The following values are all machine-learning estimates of the named functional's results, rather than calculations or measurements. Some random noise has been added.

Estimated neutral binding energy (referenced to the two isolated neutral defects, positive if pairing is favoured) for the nearest-neighbour pair of the Br_As substitutional defect and an interstitial C atom in BAs (F-43m) (ML-estimated HSE06): 1.6 eV.
Next is the Cd_Mo substitutional defect and an extra Na atom on the monolayer in adjacent positions in the monolayer MoSe2 lattice, where ML-estimated HSE06 puts the neutral-pair binding energy (positive when the pair is more stable than its separate neutral parts) at 2.2 eV.
The ML-estimated HSE06 neutral-pair binding energy (positive when the pair is more stable than its separate neutral parts) for the Te-on-S substitution immediately neighbouring the V_Zn defect in ZnS (F-43m) is 1.12 eV.
Note that the ML-estimated HSE06 complex binding energy (sum of the two neutral formation energies minus that of the neutral pair) for a single Ga atom replacing B directly beside the La-on-B substitution in zinc-blende BAs is 0.1 eV.
Q: What is the ML-estimated HSE06 complex binding energy (sum of the two neutral formation energies minus that of the neutral pair) for a complex of substitutional vanadium on the Ti site and a vacant Ti site at nearest-neighbour separation in anatase TiO2? A: 3.5 eV.
According to ML-estimated HSE06, the pairwise binding energy for the nearest-neighbour configuration of Pd at an interstitial site and the Si_O substitutional defect in hexagonal La2O3 (remark: all defects neutral) equals 3.7 eV.
Checked the ML-estimated HSE06 binding energy for one P atom in place of a host As atom and substitutional Mn on the Al site side by side in zinc-blende AlAs (remark: all defects neutral) and got 0.3 eV.
When Sc2O3 with the Hf_i defect sitting right next to Cu at a site normally held by Sc (remark: all defects neutral) is treated with ML-estimated HSE06, the defect-defect binding energy is 9.2 eV.
We consider one Cr atom in an interstitial position trapped at an empty Se lattice site in ZnSe (F-43m), for which the ML-estimated HSE06 pair dissociation energy (energy needed to split the neutral pair into isolated neutral defects) is 2.0 eV.
In this work, the binding energy (drop in energy from two distant neutral defects to one neutral pair) for a single Cd vacancy adjacent to substitutional As on the Cd site in CdTe (F-43m) at the ML-estimated HSE06 level is about 1.4 eV.
When a vacancy on the Zn sublattice adjacent to the Hf-on-Zn substitution in ZnTe (F-43m) (remark: all defects neutral) is treated with ML-estimated HSE06, the defect-pair binding energy is 2.4 eV.
ML-estimated HSE06 puts the neutral-pair binding energy for a single Ti atom replacing Ca adjacent to one F atom in an interstitial position in fluorite CaF2 at about 7.5 eV.
For In on the Zr sublattice directly beside one C atom in place of a host O atom in ZrSiO4 (I41/amd), ML-estimated HSE06 gives the pair dissociation energy (energy needed to split the neutral pair into isolated neutral defects) as 1.2 eV.
For the binding energy (cost of moving the two defects far apart, all species neutral) of an interstitial Mo atom in the first coordination shell of one Zn atom in place of a host Mo atom in bulk 2H-MoS2, ML-estimated HSE06 yields about 2.2 eV.
For one Al atom in an interstitial position directly beside an extra Zr atom between lattice sites in Si3N4 (remark: all defects neutral), the ML-estimated HSE06 defect-defect binding energy is about 1.5 eV.
When a defect pair in La2O3 with Mg on the La sublattice next to F substituting for O is treated with ML-estimated HSE06, the binding energy (neutral pair relative to its separate neutral parts, positive if bound) is about 4.5 eV.
The ML-estimated HSE06 functional places the defect binding energy (pair and separate parts all uncharged, positive means bound) for Br substituting for O immediately neighbouring a single Cu interstitial in litharge-type SnO at -0.4 eV.
For reference, the ML-estimated HSE06 binding energy (drop in energy from two distant neutral defects to one neutral pair) for an interstitial C atom directly beside an extra H atom between lattice sites in zinc-blende CdTe is 3.4 eV.
